Surrogate-model predictions

Q: What does estimated r2SCAN+rVV10 give for anti-ThCr2Si2-type Gd2BiO2(001) on top of β-CdUO4(010) (remark: this method failed a lab check: work of separation)?
A: The interface separation energy is 2.7 J/m2.

Q: What does estimated r2SCAN+rVV10 give for rhombohedral MoS2(0001) on top of tetragonal Sr3Ti2O7(001)?
A: The interface separation energy is 0.46 J/m2.

Q: What does estimated r2SCAN+rVV10 give for P4/mmm TiAlN2(110) [rock salt (100)] on Fm-3m La(100)?
A: The interface separation energy is 1.61 J/m2.

Task: estimate the estimated r2SCAN+rVV10 result for a Ta(110)/B-terminated rhombohedral MoB2-type MoB2(0001) stack (remark: this method has passed no lab check, and failed one on pairs that react).
Answer: work of interfacial separation per unit area 6.12 J/m2

Task: estimate the estimated r2SCAN+rVV10 result for Fd-3m NdMg2(110) on P63/mmc Hf2S(0001).
Answer: interface separation energy 2.59 J/m2

Task: estimate the estimated r2SCAN+rVV10 result for cubic TiN(100) on top of tetragonal Ba2CaWO6(001) (remark: this method failed a lab check: work of separation).
Answer: interface separation energy 2.2 J/m2

Q: What does estimated r2SCAN+rVV10 give for P-3c1 Mg4Nb2O9(0001) on R-3m Sb2Te3(0001)?
A: The interface separation energy is 0.49 J/m2.

Task: estimate the estimated r2SCAN+rVV10 result for orthorhombic PdF4(100) on top of TiSi2-type RuAl2(001).
Answer: interface separation energy 5.42 J/m2

Q: What does estimated r2SCAN+rVV10 give for trigonal Ni2In3(0001) on top of rhombohedral NaLuS2(0001) (remark: this method failed a lab check: work of separation)?
A: The interface separation energy is 0.57 J/m2.

Task: estimate the estimated r2SCAN+rVV10 result for P4/nmm TaMoN(001) on P63/mmc Dy(10-10).
Answer: interface separation energy 2.28 J/m2

Q: What does estimated r2SCAN+rVV10 give for bcc Nb(110) on top of TiSi2-type RuAl2(111) (remark: this method failed a lab check: work of separation)?
A: The interface separation energy is 3.14 J/m2.

Q: What does estimated r2SCAN+rVV10 give for orthorhombic Ni3B(010) on top of orthorhombic CrB(111)?
A: The interface separation energy is 5.1 J/m2.